{"compound": "Ag2BeSnS4", "space_group": "I-4", "system": "Sb(Sn)", "method": "ML-hybrid DFT (HSE06)", "remark": "further charges may be stable", "transition level above valence band (0/-1) [eV]": 1.64}
{"compound": "Zn (0001) coating on LiYF4 (112)", "method": "ML-r2SCAN+rVV10", "remark": "this method failed a lab check", "work of separation [J/m²]": 0.31}
{"compound": "cubic RbBr (110) deposited on cubic Si (110), coincidence cell 2", "method": "ML-r2SCAN+rVV10 with HSE06 band edges", "valence offset (film less substrate) [eV]": -3.18}
{"compound": "CdHg7O8", "space_group": "Fm-3m", "method": "ML-r2SCAN+U+rVV10", "shear modulus [GPa]": 18.5}
{"compound": "Na2(BPO3F)2·5H2O", "space_group": "C2/c", "method": "ML-r2SCAN+rVV10", "bulk modulus [GPa]": 31.9}
{"compound": "Sc4Ni3C5", "space_group": "P-31m", "method": "ML-DFT (r2SCAN)", "formation energy [eV/atom]": -0.45}
{"compound": "Cr in Pt at 400 K", "method": "ML-DFT (r2SCAN)", "free energy of segregation to grain boundaries [eV]": 0.05}
{"compound": "Pd", "system": "Pt in dilute solid solution", "method": "ML-DFT (r2SCAN)", "heat of solution from its element [eV]": -0.10}